Machine-learning estimates:

## CdZnTe2(001) [P-4m2] [zincblende (100)]/AlN(10-10) [P6_3mc] heterostructure
ML-r2SCAN+rVV10 with HSE06 band edges results
valence band offset of CdZnTe2 with respect to AlN: 1.93 eV

## Sr2Ge(100) [Pnma]/BaSb2O6(11-20) [P-31m] heterostructure
ML-r2SCAN+rVV10 with HSE06 band edges results
valence band offset of Sr2Ge with respect to BaSb2O6: 4.18 eV

## SiC(110) [F-43m]/LaCuOSe(101) [P4/nmm] heterostructure
ML-r2SCAN+rVV10 with HSE06 band edges results
valence band offset of SiC with respect to LaCuOSe: -0.56 eV

## Fm-3m PbF2(110) on Pnma SrGd2O4(100), fit 2
ML-r2SCAN+rVV10 with HSE06 band edges results
remark: 4f levels left out
valence band offset of PbF2 with respect to SrGd2O4: -1.16 eV